Approximate values from a learned model.

At the ML-r2SCAN+rVV10 level, Si₆H₆Cl₄S₈ (space group P1̄, no. 2) shows an electron effective mass of 1.13 m_e.
At the ML-r2SCAN+rVV10 level, P10H10Cl2F2Te2 (space group P21) shows an electron effective mass of 1.41 m_e.
According to ML-r2SCAN+U, Sr₂NpMoO₆ (space group P2₁/c, no. 14) has an electron effective mass of 5.6 m_e.
At the ML-r2SCAN level, Y₂Ni₂O₅ (space group C2/c, no. 15) shows an electron effective mass of 4.6 m_e.
At the ML-r2SCAN+U level, Li₆Mg₁₄Mn₃CdO₂₃ (space group P1̄, no. 2) shows an electron effective mass of 5.5 m_e.
According to ML-r2SCAN+rVV10, Ca₄GeSe₅ (space group I4, no. 79) has an electron effective mass of 0.39 m_e.
According to ML-r2SCAN, LiBe4H3(BH4)6 (space group P-4) has an electron effective mass of 1.54 m_e.
According to ML-r2SCAN, NaScO2 (space group R-3m) has an electron effective mass of 1.16 m_e.
At the ML-r2SCAN level, Rb₃Ba₂F₇ (space group I4/mmm, no. 139) shows an electron effective mass of 0.57 m_e.
According to ML-r2SCAN, AgInSeS (space group Cc, no. 9) has an electron effective mass of 0.108 m_e.
At the ML-r2SCAN+U level, LaCr₃O₆ (space group Cmcm, no. 63) shows an electron effective mass of 3.3 m_e.
According to ML-r2SCAN, KRbZrF₆ (space group P3̄1c, no. 163) has an electron effective mass of 2.17 m_e.